Machine-learning estimates, not calculations

| formula | symmetry | case | theory | remark | result |
|---|---|---|---|---|---|
| monoclinic zirconia | - | Cu_i–F_O | estimated HSE06 | - | pairing energy for F_O (q = 0) + Cu_i (q = -1) + e⁻ → (F_O–Cu_i) (q = -2) (isolated defects minus complex) 0.5 eV |
| theta-alumina | - | Mn_Al–Ga_Al | ML-predicted HSE06 | - | pairing energy for Ga_Al (q = 0) + Mn_Al (q = +1) → (Ga_Al–Mn_Al) (q = +1) (isolated defects minus complex) -0.01 eV |
| wurtzite gallium nitride | - | C_i–O_N | surrogate HSE06 | shallow levels aren't counted | (3+/2+) CTL above the VBM 0.36 eV |
| disilicon dinitride oxide | No. 36 | Li_Si–Cd_Si | estimated HSE06 | shallow levels aren't counted | (2-/3-) CTL below the CBM 3.39 eV |
| beta-gallium oxide | No. 12 | Si_O–Li_Ga | ML-predicted HSE06 | shallow levels aren't counted | (2+/0) CTL above the VBM 3.22 eV |
| β-silicon nitride | No. 176 | V_Si–Li_Si | ML-estimated HSE06 | - | pairing energy for Li_Si (q = -1) + V_Si (q = -2) → (Li_Si–V_Si) (q = -3) (isolated defects minus complex) 0.49 eV |
| 3C-silicon carbide | No. 216 | Na_Si–B_Si | surrogate HSE06 | - | pairing energy for B_Si (q = -1) + Na_Si (q = 0) → (B_Si–Na_Si) (q = -1) (isolated defects minus complex) 1.02 eV |
| wurtzite beryllium oxide | - | interstitial ruthenium (Ru_i) diffusion, q = 0 | estimated HSE06 | - | migration barrier 1.37 eV |
| GaSb | F-43m | Br migration by the interstitial mechanism, zinc-blende, charge +1 | ML-r2SCAN | - | migration barrier 1.06 eV |
| zinc-blende GaAs | F-43m | B on Ga's site next to La on Ga's site | ML-predicted HSE06 | - | pairing energy for neutral pair from neutral constituents (isolated defects minus complex) 0.28 eV |
| bixbyite scandium oxide | - | interstitial copper (Cu_i) diffusion, q = +1 | ML-predicted r2SCAN | - | migration barrier 0.83 eV |
| cuprite cuprous oxide | - | interstitial niobium (Nb_i) diffusion, q = +4 | ML-estimated r2SCAN | - | migration barrier 0.9 eV |
| bcc molybdenum | - | diffusion of molybdenum-site indium via molybdenum vacancies | surrogate r2SCAN | - | migration barrier 1.68 eV |
| CuAu-type InGaAs2 | - | Sc_Ga–Cd_In, ordered alloy | ML-estimated HSE06 | - | pairing energy for Cd_In (q = -1) + Sc_Ga (q = 0) → (Cd_In–Sc_Ga) (q = -1) (isolated defects minus complex) 0 eV |
| silicon-I | - | Bi_Si–Ag_Si | estimated HSE06 | - | pairing energy for E_F at the VBM (isolated defects minus complex) 0.22 eV |
| monoclinic hafnium oxide | No. 14 | O_Hf–Ba_Hf | ML-estimated HSE06 | - | pairing energy for Ba_Hf (q = -2) + O_Hf (q = 0) → (Ba_Hf–O_Hf) (q = -2) (isolated defects minus complex) 1.62 eV |